{"compound": "SrSnLa₂S₄ (strontium tin lanthanum sulfide)", "space_group": "P2/m, No. 10", "method": "ML-r2SCAN+rVV10", "Im ε_inter at ħω = 1.5 eV": 3.2}
{"compound": "Ba3Cu9Ga2", "space_group": "Immm", "method": "ML-r²SCAN", "Im ε_inter at ħω = 0.75 eV": 48}
{"compound": "Cu₂₈Pt₇W₂O₃₃ (copper platinum tungsten oxide)", "space_group": "P4/nbm, No. 125", "method": "ML-r²SCAN", "absolute spin polarisation at the Fermi level [%]": 17}
{"compound": "K₂Zn₃Te₄ (potassium zinc telluride)", "space_group": "Pnma, No. 62", "method": "ML-r2SCAN+rVV10", "estimated min. direct gap (incl. SOC) [eV]": 2.0}